Predictions of a model fitted to DFT for materials that may not exist:

According to ML-r2SCAN, CoY2VGe (P4/nmm) has a bare plasma frequency ωpl of 2.4 eV. At the ML-r2SCAN level, Zr2MnAl2Au3 (Fm-3m) shows a bare plasma frequency ωpl of 3.2 eV. At the ML-r2SCAN level, Sc2Pt2Si (C2/c) shows a bare plasma frequency ωpl of 2.6 eV. At the ML-r2SCAN level, Ta2Nb4Au3C3 (C2/c) shows a bare plasma frequency ωpl of 3.7 eV. According to ML-r2SCAN, Zr3Ir2CuInGa2 (Amm2) has a bare plasma frequency ωpl of 2.9 eV. At the ML-r2SCAN level, GeCa7 (Immm) shows a bare plasma frequency ωpl of 2.6 eV. According to ML-r2SCAN, BaSrRhN2 (C2/m) has a bare plasma frequency ωpl of 1.9 eV. According to ML-r²SCAN, from the Fermi surface, Ta8Fe35Ru5C7N (P4/mmm) has a direction-averaged plasma frequency of 2.1 eV. According to ML-r2SCAN, Zr2TiRu3 (P4/mmm) has a bare plasma frequency ωpl of 4.4 eV. According to an ML model of the bands' velocities (r²SCAN, with PBEsol's spin-orbit correction), BaRuGe (P4/nmm) has an intraband plasma energy at the r2SCAN level of 1.3 eV. According to ML-r2SCAN, La2YMg3Ir2Pt (Amm2) has a bare plasma frequency ωpl of 2.9 eV. According to ML-r²SCAN, from the Fermi surface, Y6AuS5 (C2/m) has a direction-averaged plasma frequency of 2.6 eV. At the ML-r2SCAN level, Zr5Sn3C (P6_3/mcm) shows a bare plasma frequency ωpl of 2.7 eV. According to ML-r2SCAN, BaAg2Zn3 (P6/mmm) has a bare plasma frequency ωpl of 5.6 eV. According to ML-r2SCAN, Zr3TaC4 (Pm-3m) has a bare plasma frequency ωpl of 5.1 eV. At the ML-r2SCAN level, V2CSn (P6_3/mmc) shows an intraband plasma energy at the r2SCAN level of 4.1 eV. According to ML-r²SCAN+rVV10, YCa3Al (P-1) has a bare plasma frequency ωpl of 1.7 eV. At the ML-r2SCAN level, LaRhPb (P-62m) shows a bare plasma frequency ωpl of 2.7 eV. According to ML-r2SCAN, La2LuRh4Si3 (P-4m2) has a bare plasma frequency ωpl of 3.2 eV. At the ML-r2SCAN level, ScPt2Zn (Pmmn) shows a bare plasma frequency ωpl of 5.4 eV. According to ML-r2SCAN, Ca2YGa4 (C2/m) has a bare plasma frequency ωpl of 3.1 eV. At the ML-r2SCAN level, TaZr3Si4 (Pmmm) shows a bare plasma frequency ωpl of 4.6 eV. At the ML-r2SCAN level, ZrTa2Al2 (P-1) shows a bare plasma frequency ωpl of 3.1 eV. According to ML-r2SCAN, Nb3Pt2Au2 (P-3m1) has a bare plasma frequency ωpl of 4.5 eV.